Estimated by a model fitted to DFT

* hexagonal Ru(0001) on cubic TiN(100): estimated r²SCAN+rVV10 interface separation energy 2.68 J/m²
* Pm-3m TmTl(111) on Fm-3m CsH(100): estimated r²SCAN+rVV10 (remark: this method failed a lab check: work of separation) interface separation energy 0.77 J/m²
* orthorhombic CoB(001) on B2 TbMg(100): estimated r²SCAN+rVV10 interface separation energy 3.83 J/m²
* hexagonal ZrNi₃(101̄0) on AlB2-type YSi₂(112̄0): estimated r²SCAN+rVV10 interface separation energy 3.38 J/m²
* In(101)–zircon-structured ZrSiO₄(100) interface: estimated r²SCAN+rVV10 (remark: this method failed a lab check: a work of adhesion's change between two substrates) work of interfacial separation per unit area 0.59 J/m²
* Sr(001)–ZrO₂(110) (polar orthorhombic hafnia type) interface: estimated r²SCAN+rVV10 (remark: this method failed a lab check: a work of adhesion's change between two substrates) work of interfacial separation per unit area 1.21 J/m²
* orthorhombic Ta₃S₂(010) on orthorhombic perovskite NaMgF₃(001): estimated r²SCAN+rVV10 (remark: this method failed a lab check: work of separation) interface separation energy 0.35 J/m²
* Zn(0001)–Co2Si-structured Ni₂Si(100) interface: estimated r²SCAN+rVV10 (remark: this method has passed no lab check, and failed one on pairs that react) work of interfacial separation per unit area 2.59 J/m²
* cubic LaPd₃(110) on α2-Ti₃Al(202̄1): estimated r²SCAN+rVV10 interface separation energy 3.81 J/m²
* rock-salt GdSb(100) on antiperovskite K₃AuO(110): estimated r²SCAN+rVV10 (remark: this method failed a lab check: work of separation) interface separation energy 1.01 J/m²
* fcc Al(100) on PbFCl-type BaHBr(001): estimated r²SCAN+rVV10 (remark: this method failed a lab check: work of separation) interface separation energy 0.26 J/m²
* trigonal Ta₂C(0001) on cubic AlP(110): estimated r²SCAN+rVV10 (remark: this method failed a lab check: work of separation) interface separation energy 3.11 J/m²
* CuAu(101) on TiAl-ended Ti3AlC(111) (antiperovskite structure): estimated r²SCAN+rVV10 (remark: this method has passed no lab check, and failed one on pairs that react) work of interfacial separation per unit area 3.61 J/m²
* tetragonal Nb₅Te₄(110) on β-W(100): estimated r²SCAN+rVV10 interface separation energy 2.47 J/m²
* CuPd(110)–C40-structured TaSi₂(112̄1) interface: estimated r²SCAN+rVV10 (remark: this method has passed no lab check, and failed one on pairs that react) work of interfacial separation per unit area 3.69 J/m²
* monoclinic CuAl(112̄) on cubic CoSi(110): estimated r²SCAN+rVV10 interface separation energy 3.21 J/m²
* cubic Pd₃Sn(100) on cubic Ca(100): estimated r²SCAN+rVV10 interface separation energy 3.02 J/m²
* Sc(0001) on LaScO3(010) (orthorhombic perovskite structure): estimated r²SCAN+rVV10 (remark: this method failed a lab check: a work of adhesion's change between two substrates) work of interfacial separation per unit area 2.14 J/m²
* rhombohedral LaCuO₃(011̄2) on C15 NdPt₂(100): estimated r²SCAN+rVV10 interface separation energy 5.59 J/m²
* fcc Al(111) on tetragonal MoO₂(100): estimated r²SCAN+rVV10 interface separation energy 2.53 J/m²
* fcc Cu(100) on tetragonal TaAs(103): estimated r²SCAN+rVV10 interface separation energy 2.42 J/m²
* Pm-3m Ti3InN(111) on P4/mmm TiAlN2(110) [rock salt (100)]: estimated r²SCAN+rVV10 interface separation energy 2.48 J/m²
* R-3m NiBr2(0001) on Pm-3m Rb3AuO(110): estimated r²SCAN+rVV10 interface separation energy 0.3 J/m²
* cubic GaAs(110) on cubic KZnF₃(110): estimated r²SCAN+rVV10 interface separation energy 0.83 J/m²
* Al₃Sc(111)–rock salt-structured NaF(110) interface: estimated r²SCAN+rVV10 (remark: this method failed a lab check: a work of adhesion's change between two substrates) work of interfacial separation per unit area 0.66 J/m²
* hexagonal MoN(112̄0) on rhombohedral ZnPtF₆(011̄2): estimated r²SCAN+rVV10 (remark: this method failed a lab check: work of separation) interface separation energy 2.92 J/m²
* Pmmn RuB2(110) on P63/mmc Zr3Al3C5(0001): estimated r²SCAN+rVV10 interface separation energy 2.84 J/m²
* tetragonal HfSiS(001) on orthorhombic Pd₇Se₄(010): estimated r²SCAN+rVV10 interface separation energy 1.11 J/m²
* Ca(111)–tugarinovite-structured MoO₂(010) interface: estimated r²SCAN+rVV10 (remark: this method has passed no lab check, and failed one on pairs that react) work of interfacial separation per unit area 3.16 J/m²
* monoclinic Pt₃Si(110) on fcc Rh(100): estimated r²SCAN+rVV10 interface separation energy 4.22 J/m²
* monoclinic Ir₄Si₅(001) on fcc Co(100): estimated r²SCAN+rVV10 interface separation energy 4.08 J/m²
* Fm-3m TbAs(100) on Cmc21 BaZnF4(010): estimated r²SCAN+rVV10 (remark: this method failed a lab check: work of separation) interface separation energy 0.74 J/m²